Estimates, from a fitted model

# ML-estimated modulus of rigidity [GPa]; ML-estimated Debye temperature [K]
PdTi6SiC4 | 120 639
Te6IrPC4 | 14 172
RhFe3 | 64 373
Ru5Si3 | 100 430
Cr6AsF17 | 34 401
ZnNb3 | 47 276
FePt0.44Ni0.56 | 77 344
Cu0.14Ni0.86Cl2 | 12 213
Cr2GeIn | 43 305
Co6.32Al0.8V0.22W0.66 | 90 446
Mg3Bi1.98Sn0.02 | 14 173
K3Er3P4S16 | 14 228
MoZnZr | 60 326
Pr0.1Nd0.9 | 16 156
CMnTi3 | 90 508
Mo0.92Si0.08 | 120 433
antimony(V) fluoride (SbF5) | 14 234
BiAgInSr2F11 | 26 283
TiBaSb | 22 194
Ca0.01Mg0.0085Mn0.98Zn0.0015CO3 | 48 529
Bi2Cd3V6As3 | 44 247
Al2Dy2BaO7 | 100 515
La2Si2Rh | 42 290
Nb0.9Ti2.1Al1.1C1.8 | 130 673